{"formula": "ML BiOI supported on Cd(0001)", "xc": "ML-r²SCAN+rVV10", "unrelaxed W_sep [J m-2]": 0.3}
{"formula": "H2Mg2O13Sc4Ti2(10-1) surface", "sg": "P-1", "case": "from the bulk band edges", "xc": "ML-r²SCAN", "ionization potential (IP) [eV]": 6.7}
{"formula": "In30MnO48Si", "sg": "R-3", "xc": "ML-r²SCAN", "E_f [eV atom⁻¹]": -1.9}
{"formula": "BeCd4Se5", "sg": "I-4", "case": "nitrogen substitutional on selenium (NSe), Δμ at the growth limit of lowest defect ΔH_f", "xc": "ML-r²SCAN+rVV10 with HSE06 band edges", "remark": "further charges may be stable", "midgap formation energy [eV]": 2.9}
{"formula": "Nb6IrAl", "sg": "Pm-3", "case": "(210) surface", "xc": "ML-r²SCAN", "WF [eV]": 4.1}
{"formula": "Ta(La) alloy at 800 K", "xc": "ML-r²SCAN", "grain boundary segregation free energy [eV]": -1.3}
{"formula": "InP/Al0.9375Ga0.0625As0.25Sb0.75 heterostructure, coherently strained to (001)-oriented GaAs", "xc": "ML-HSE06 with spin–orbit coupling", "remark": "this method failed a lab check", "VBO (first layer relative to the second layer) [eV]": -0.8}
{"formula": "GeNi3", "sg": "I4/mmm", "xc": "ML-r²SCAN", "predicted VBM–CBM gap [eV]": 0.0}